Neural-network predictions for real and hypothetical materials (not simulated directly)

Formula & Method & Interface energy [J/m²] \\
\hline
film of Ca5Sb3 on SiGe(100) & ML-r2SCAN & 0.26 \\
film of NiGa on AlGaAs2(110) & ML-r2SCAN & 1.01 \\
film of NbGe2 on InAlP2(001) & ML-r2SCAN & 1.04 \\
film of HfIr3 on ZnO(000-1) & ML-r2SCAN & -0.41 \\
YRh2 on Ge(110) & ML-r2SCAN & -0.03 \\
ZrRu2 on AlGaN2(000-1) & ML-r2SCAN & 0.49 \\
film of Rh2Sb on InAlP2(001) & ML-r2SCAN & 0.33 \\
Sc3FeC4 on CdS(0001) & ML-r2SCAN & -1.81 \\